# ML estimates for real and hypothetical materials (not simulated directly)

We ran ML-DFT (r2SCAN) on AsCa4La2Sn3 [#115] and found that its unscreened plasma frequency is 2.14 eV.
When the (101) surface of Pt5Mg3 [I4/mcm] is calculated with ML-DFT (r2SCAN), the γ_surf is 1.62 J m⁻².
We ran ML-DFT (r2SCAN) on AgBiO7SeW2 [#1] and found that its electron effective mass m* is 1.08 m_e.
We ran ML-DFT (r2SCAN) on amorphous Si80Ga20 oxynitride with 25% N (remark: a learned potential made the glass) and found that its static relative permittivity ε_r is 5.95.
We ran ML-DFT (r2SCAN) on FeGaNb [#74] and found that its unscreened plasma frequency is 2.60 eV.
We ran ML-r²SCAN+rVV10 on amorphous La53Hf40Nb7 oxide (remark: a learned potential made the glass) and found that its density (d) is 7.30 g/cm3.
When rutile RuO2(110)/orthorhombic GdAlO3(100) is calculated with ML-r²SCAN+rVV10 with HSE06 band edges (remark: this method failed a lab check; 4f levels left out), the n-type Schottky barrier is 4.26 eV.
We ran ML-r²SCAN+rVV10 on amorphous 84.6SiO2·9.9Na2O·5.5TiO2 (remark: a learned potential made the glass) and found that its density (d) is 2.33 g/cm3.